| crystal | space group | method | result |
|---|---|---|---|
| CaMg7O16 | I4/mmm | ML-PBE0 | electronic contribution to the dielectric constant 2.8 |
| Zr3O3P2 | Cmcm | ML-r2SCAN | electronic contribution to the dielectric constant 9 |
| Ga5P3Se3 | Pmm2 | ML-HSE06 | electronic contribution to the dielectric constant 7.8 |
| Ba4Au2AsP | P2/m | ML-r2SCAN and r2SCAN+rVV10 | electronic contribution to the dielectric constant 9 |
| Ge2ON2 | P-1 | ML-HSE06, on the structure from r2SCAN+U | ion-clamped dielectric constant from the HSE06 hybrid functional 4.1 |
| RbSb4F13 | I-4 | ML-r2SCAN | electronic contribution to the dielectric constant 2.6 |
| LaSbS3 | Pnma | ML-r2SCAN | ε∞ (r2SCAN) 9 |
| Tl2V3O8 | R3m | ML-HSE06 | electronic contribution to the dielectric constant 4.8 |
| Ba3Se2S | P-3m1 | ML-HSE06 | electronic contribution to the dielectric constant 4.6 |
| CsTlTiSe3 | C2/m | ML-r2SCAN and r2SCAN+rVV10 | electronic contribution to the dielectric constant 5.4 |
| BaRa2S6O12 | I41/a | ML-r2SCAN | ε∞ (r2SCAN) 3.0 |
| CaBi2O6 | P-31m | ML-r2SCAN | electronic contribution to the dielectric constant 4.3 |